ML-r2SCAN with HSE06's shift predicts that a-Al₂₂Pb₁₀Sb₁₀Se₅₈ (at.%) (remark: a learned potential made the glass; this method failed a lab check) has an estimated Tauc-plot optical bandgap of 1.84 eV. ML-r2SCAN+rVV10 predicts that a-Ta0.42Hf0.31Pb0.27Ox (remark: a learned potential made the glass) has an energy of formation of -2.95 eV/atom. ML-r2SCAN gives Zr3RuAl [C2/m] a free-carrier plasma frequency of 2.71 eV. ML-r2SCAN predicts that Co₄NiW₄ [P3̄m1] has an E_f of 0.14 eV/atom. ML-r2SCAN+rVV10 gives BL LaAgP₂Se₆ (remark: this method failed a lab check) a work of separation of 0.261 J/m2. ML-HSE06 + SOC predicts that In0.5Al0.125Ga0.375As0.6875P0.3125/AlSb on InP(001) (remark: this method failed a lab check) has a conduction band lineup (AlSb measured from In₀.₅Al₀.₁₂₅Ga₀.₃₇₅As₀.₆₈₇₅P₀.₃₁₂₅) of 0.60 eV. ML-DD-RSH-CAM predicts that Co on W's site in W2SeS3 [Pm] (remark: further charges may be stable) has a (0/-) defect level above the top of the valence band of 0.48 eV. ML-r2SCAN gives O₃RhY [Cmcm] an effective mass of holes of 2.77 m_e.